Neural-network predictions (not calculations).

ML-DFT-r2SCAN predicts that Au3 Pt3 Zn2 (Pmmm, orthorhombic) has a L* value of 82.6.

ML-DFT-r2SCAN gives H2 P2 Rb2 S7 (C2/c, monoclinic) a maximum phonon frequency of 1954 cm^-1.